# Properties predicted by machine learning for materials that may not exist (not calculations)

ML-r²SCAN+rVV10 with HSE06 band edges gives C2/c LaNbO$_{4}$(010) covered by P4/mbm V$_{3}$B$_{2}$(100) (remark: this method failed a lab check) an electron barrier height of 0.80 eV.
ML-DFT-r2SCAN predicts that Sm3NiAlO7 (space group P63) has a shear modulus of 67 GPa.